Surrogate-model predictions

Compound & Symmetry & System & Method & Remark & Result \\
\hline
wurtzite GaN & - & Fe at a site normally held by Ga directly beside Ta substituting for Ga & ML-estimated HSE06 & shallow levels aren't counted & thermodynamic charge transition level (+2/+1) from the valence band 1.73 eV \\
wurtzite AlN & - & Mn_Al-Cr_i complex & ML-HSE06 & shallow levels aren't counted & thermodynamic charge transition level (-1/-2) from the valence band 5.54 eV \\
alpha-Al2O3 & R-3c & V_O-Fe_i pair & surrogate HSE06 & shallow levels aren't counted & thermodynamic +4/+3 level above the valence band 2.12 eV \\
3C-SiC & - & 1NN complex of the P_C substitutional defect with a vacancy left by a missing Si atom & estimated HSE06 & shallow levels aren't counted & E(0/-1) − E_VBM 1.8 eV \\
ferroelectric orthorhombic HfO2 & - & Cu interstitial paired with an interstitial Cu atom at nearest-neighbour distance & ML-predicted HSE06 & shallow levels aren't counted & ε(0/-2) referenced to the valence band edge 5.07 eV \\
anatase TiO2 & - & Fe on the Ti sublattice immediately neighbouring the S_O substitutional defect & ML-estimated HSE06 & shallow levels aren't counted & position of the -1/-2 level above the VBM 3.34 eV \\
hexagonal La2O3 & - & Mg on the La sublattice and Cl at an interstitial site on neighbouring sites & surrogate HSE06 & shallow levels aren't counted & transition level above valence band (-1/-2) 2.87 eV \\
HfZrO4 & Pc & single F atom replacing O immediately neighbouring a single P atom replacing Hf, an ordered alloy & ML-predicted HSE06 & shallow levels aren't counted & 0/-2 ionization level above the VBM 4.79 eV \\
monoclinic ZrO2 & - & 1NN complex of Ti at a site normally held by Zr with Cr at an interstitial site & surrogate HSE06 & shallow levels aren't counted & +2/+1 ionization level above the VBM 2.78 eV \\
alpha-quartz SiO2 & - & one Zn atom in place of a host Si atom in the first coordination shell of Zr on the Si sublattice & surrogate HSE06 & shallow levels aren't counted & ε(+1/0) − E_V 0.12 eV \\
zinc-blende SiGe & - & interstitial Be atom with the C_Si substitutional defect as its nearest neighbour, an ordered alloy & surrogate HSE06 & shallow levels aren't counted & ε(+2/+1) referenced to the valence band edge 0.05 eV \\
c-BN & - & Ga occupying one N site paired with the Be_i defect at nearest-neighbour distance & surrogate HSE06 & shallow levels aren't counted & ε(0/-1) − E_V 5.43 eV \\
wurtzite ZnO & - & Na on Zn's site next to Na on Zn's site & estimated HSE06 & shallow levels aren't counted & ε(-1/-2) − E_V 0.49 eV \\
rutile GeO2 & P42/mnm & B on Ge's site next to F on O's site & estimated HSE06 & shallow levels aren't counted & E(+1/0) − E_VBM 0.16 eV \\
silicon & - & extra O atom between lattice sites with substitutional Pd on the Si site as its nearest neighbour & estimated HSE06 & shallow levels aren't counted & (0/-1) level measured from the valence band maximum 0.94 eV \\
cubic BAs & F-43m & complex of a Re_B substitution and a zirconium atom occupying a boron site & ML-HSE06 & shallow levels aren't counted & transition level above valence band (+2/+1) 0.77 eV \\